A fitted model's guesses for real and hypothetical materials.

| crystal | functional | electron barrier [eV] |
|---|---|---|
| Al(001)/corundum-type In2O3(0001) | ML-r2SCAN+rVV10 with HSE06 band edges | -0.74 |